Properties predicted by machine learning for known or invented materials (not simulated directly)

| Crystal | Space group | Case | Method | Remark | Result |
|---|---|---|---|---|---|
| amorphous Zr–Sn–Al–Si–O (22.4 at.% Zr, 6.1 at.% Sn, 3.7 at.% Al, 1.7 at.% Si and 66 at.% O) | - | - | ML-r2SCAN+rVV10 | a learned potential made the glass | formation energy -3.2 eV atom⁻¹ |
| Pu3Te2S4 | No. 156 | - | ML-r2SCAN+rVV10 | - | plasma energy 1.2 eV |
| ordered Cd0.2Mg0.8Te | No. 119 | (001) surface, from the bulk band edges | ML-r2SCAN+rVV10 | - | valence band maximum below the vacuum level 5.9 eV |
| RbYS2(10-14) [R-3m] covered by LaCuO2(01-12) [R-3m] | - | - | ML-r2SCAN+rVV10 | this method failed a lab check | work of separation (WoS) 0.8 J/m² |
| amorphous B–Al–O (26.4 at.% B, 13.6 at.% Al and 60 at.% O) | - | - | ML-r2SCAN with HSE06's shift | a learned potential made the glass; this method failed a lab check | predicted Tauc bandgap E_g 7.1 eV |
| YbNiSi2 | No. 166 | - | ML-DFT (r2SCAN) | - | predicted band gap 0.0 eV |
| DyAgO2 | No. 194 | - | ML-DFT (r2SCAN) | - | effective mass of holes 2.1 m_0 |
| amorphous Si–Ta–Mg–O–N (24.3 at.% Si, 8.4 at.% Ta, 3.6 at.% Mg, 44.6 at.% O and 19.1 at.% N) | - | - | an ML model of a learned potential | - | density ρ 4.0 g/cc |
| Ga39Ni2Sn13Ir6 | No. 10 | - | ML-DFT (r2SCAN) | - | plasma energy 3.0 eV |
| ThIrSi3 | I4mm | - | ML-DFT (r2SCAN) | - | B_0 151 GPa |
| CdSc2Se4 | No. 227 | - | ML-DFT (r2SCAN) | - | shear modulus G 22 GPa |
| In2RuO6 | No. 150 | - | ML-DFT (r2SCAN) | - | heat of formation -1.4 eV atom⁻¹ |